Estimates for ideal, clean interfaces

Compound, Theory, Remark, Result
cubic GaAs (110) with a cubic ScAuSn (110) overlayer, ML-r2SCAN+rVV10, -, work per unit area to separate the interface into two free surfaces 1.4 J/m²
zinc-blende BeTe (100) with an antiperovskite Ti3AlN (100) overlayer, ML-r2SCAN+rVV10, this method failed a lab check: work of separation, work per unit area to separate the interface into two free surfaces 2 J/m²
tetragonal CoPt (001) with a tetragonal Mo3B2 (201) overlayer, ML-r2SCAN+rVV10, -, work per unit area to separate the interface into two free surfaces 4.84 J/m²
Al (001) on a rutile-structured MgF2 (110) substrate, ML-r2SCAN+rVV10, this method failed a lab check: a work of adhesion's change between two substrates, reversible work per unit area to separate the interface into two free surfaces 0.41 J/m²
Sn(100) on ScN(001) (rock salt structure), ML-r2SCAN+rVV10, this method failed its lab check, reversible work per unit area to separate the interface into two free surfaces 0.76 J/m²
tetragonal Ba2PbO4 (112) with a monoclinic Al2O3 (100) overlayer, ML-r2SCAN+rVV10, -, work per unit area to separate the interface into two free surfaces 0.89 J/m²
rocksaline MgMoN2 (0001) with an AuCu3-type TmIn3 (110) overlayer, ML-r2SCAN+rVV10, this method failed a lab check: work of separation, work per unit area to separate the interface into two free surfaces 1.89 J/m²
rhombohedral MgCN2 (11-20) with a hexagonal LiPd (10-11) overlayer, ML-r2SCAN+rVV10, this method failed a lab check: work of separation, work per unit area to separate the interface into two free surfaces 0.85 J/m²